CuCd2I6 (#14) / ML-r2SCAN+rVV10 / mean electron effective mass 6 electron masses